Estimates from a network trained on simulations for possibly hypothetical materials.

Compound; Symmetry; System; Functional; Remark; Result
V2Ge3; Cmce; (111)-oriented surface; ML-r2SCAN; -; WF 4.4 eV
Zn(10-10)–monolayer GeS interface; -; -; ML-r²SCAN+rVV10 with HSE06 band edges; this method failed a lab check; electron barrier height 0.9 eV
Cs2N2Cl; C2/m; -; ML-r²SCANh; -; formation enthalpy -1.0 eV per atom
ScCuGe; I4/mmm; (109)-oriented surface; ML-PBEsol; -; surface energy per unit area 1.5 J/m²